Estimated by a model fitted to DFT

{"formula": "4H-SiC", "case": "nearest-neighbour configuration of the V_C defect and the Pt_Si substitutional defect", "xc": "ML-predicted HSE06", "binding energy (positive if they attract) (Pt_Si(-1) + v_C(+2) → Pt_Si–v_C(+1)) [eV]": 2.99}
{"formula": "monoclinic HfO2", "case": "Nb-on-Hf substitution in the first coordination shell of Ta occupying one Hf site", "xc": "ML-estimated HSE06", "complex binding energy for total charge +1 [eV]": 0.06}